Estimated by a model fitted to DFT

ML-predicted r2SCAN run on tetragonal ZrO2, mobile interstitial Ca carrying total charge +2 finished: migration barrier = 2.1 eV
ML-HSE06 run on Hf0.5Zr0.5O2 in hafnia's polar orthorhombic form, with Hf and Zr in alternate (001) planes, nearest-neighbour pair of K on the Hf sublattice and the Ta_Hf substitutional defect (remark: shallow levels aren't counted) finished: transition level above valence band (-2/-3) = 5.15 eV
surrogate HSE06 run on B4 ZnO, F on O's site next to interstitial N (remark: shallow levels aren't counted) finished: distance of the +2/+1 level below the conduction band = 2.17 eV
estimated HSE06 run on silicon, substitutional Ge on the Si site paired with As on the Si sublattice at nearest-neighbour distance finished: binding energy at E_F = mid-gap = -0.01 eV
ML-estimated HSE06 run on zinc-blende AlAs, gallium substituting for aluminum next to lithium in place of one aluminum atom (remark: shallow levels aren't counted) finished: (0/-1) level measured from the valence band maximum = 0.35 eV
ML-estimated r2SCAN run on YF3, +2 state of Cu_int, orthorhombic finished: long-range migration barrier = 1.57 eV
ML-predicted HSE06 run on GaAs (F-43m), W(i) with charge 0, zinc-blende finished: long-range migration barrier = 1.31 eV
estimated HSE06 run on cubic CaF2, Ga_Ca substitutional defect and interstitial H side by side (remark: shallow levels aren't counted) finished: transition level above valence band (+2/0) = 4.89 eV